Calculated results with some random noise added

zinc-blende GaP (F-43m), Cd on Ga's site next to Mg on Ga's site by approximate DFT-HSE06 => pairing energy (positive means attraction) for EF = Ev + Eg/2 0.11 eV
zincblende zinc sulfide, Ag_{Zn}–Na_{Zn} by approximate DFT-HSE06 => pairing energy (positive means attraction) for (Ag_{Zn}–Na_{Zn})[2−] formed from Ag_{Zn}[−] + Na_{Zn}[−] -0.27 eV
HZO (Pc, No. 7), Ta_{Hf}–Y_{Zr}, alloy with ordered site occupancy by approximate DFT-HSE06 => pairing energy (positive means attraction) for (Ta_{Hf}–Y_{Zr})[+] formed from Ta_{Hf}[+] + Y_{Zr}[0] 0.45 eV
zinc-blende InP (F-43m), Cd on In's site next to a vacancy of In by approximate DFT-HSE06 (remark: Cd_In–v_In can rearrange into a lower defect; v_In can rearrange into a lower defect) => pairing energy (positive means attraction) for (Cd_{In}–V_{In})[3−] formed from Cd_{In}[−] + V_{In}[2−] -0.67 eV
beta-Ga2O3 (C2/m), S on O's site next to interstitial O by approximate DFT-HSE06 (remark: S_O–O_i(+4) can rearrange into a lower defect; S_O–O_i(+4) may not be converged; the host may rearrange around S_O–O_i(+4); S_O(+4) may not be converged; the host may rearrange around S_O(+4)) => pairing energy (positive means attraction) for (S_{O}–O_{i})[4+] formed from S_{O}[4+] + O_{i}[0] 0.87 eV
α-alumina (R-3c, No. 167), Ca_{Al}–Cl_{O} by approximate DFT-HSE06 => pairing energy (positive means attraction) for (Ca_{Al}–Cl_{O})[2+] formed from Ca_{Al}[+] + Cl_{O}[+] 0.52 eV
wurtzite gallium nitride, Mn_{Ga}–Si_{Ga} by approximate DFT-HSE06 => pairing energy (positive means attraction) for (Mn_{Ga}–Si_{Ga})[2+] formed from Mn_{Ga}[+] + Si_{Ga}[+] -0.36 eV
cubic diamond (carbon), P_{C}–C_{i} by approximate DFT-HSE06 => pairing energy (positive means attraction) for p-type limit, EF = Ev 0.01 eV
4H-silicon carbide, vanadium-for-silicon substitution next to an interstitial hydrogen atom by approximate DFT-HSE06 => pairing energy (positive means attraction) for (vanadium_{Si}–H_{i})[2+] formed from vanadium_{Si}[+] + H_{i}[+] 0.33 eV
c-indium oxide, C_{O}–W_{In} by approximate DFT-HSE06 (remark: C_O–W_In(+5) has rearranged away from the named sites; the host may rearrange around C_O–W_In(+5); C_O–W_In(+5) may not be converged; a level of C_O–W_In may be missing) => pairing energy (positive means attraction) for (C_{O}–W_{In})[5+] formed from C_{O}[2+] + W_{In}[3+] -1.55 eV
monoclinic hafnium oxide (P21/c, No. 14), O_{i}–O_{i} by approximate DFT-HSE06 => pairing energy (positive means attraction) for (O_{i}–O_{i})[+] formed from O_{i}[0] + O_{i}[+] -0.19 eV
hafnon (hafnium silicate), Si_{Hf}–Ti_{Hf} by approximate DFT-HSE06 => pairing energy (positive means attraction) for EF = Ev + Eg/2 0.37 eV
ZrSiO4 (I41/amd), vacancy of O next to a vacancy of Si by approximate DFT-HSE06 (remark: v_O–v_Si can rearrange into a lower defect; v_Si(0) can rearrange into a lower defect; the host may rearrange around v_Si(0); v_Si can rearrange into a lower defect) => pairing energy (positive means attraction) for neutral pair from neutral constituents 5.97 eV
rutile germanium dioxide, V_{Ge}–H_{i} by approximate DFT-HSE06 (remark: v_Ge–H_i can rearrange into a lower defect; v_Ge(-4) may not be converged; v_Ge can rearrange into a lower defect) => pairing energy (positive means attraction) for (V_{Ge}–H_{i})[3−] formed from V_{Ge}[4−] + H_{i}[+] 3.68 eV
zinc-blende GaAs (F-43m), C on As's site next to Ga on As's site by approximate DFT-HSE06 => pairing energy (positive means attraction) for (C_{As}–Ga_{As})[−] formed from C_{As}[−] + Ga_{As}[0] 0.44 eV
monoclinic ZrO2 (P21/c), Al on Zr's site next to C on O's site by approximate DFT-HSE06 => pairing energy (positive means attraction) for (Al_{Zr}–C_{O})[+] formed from Al_{Zr}[−] + C_{O}[2+] 2.37 eV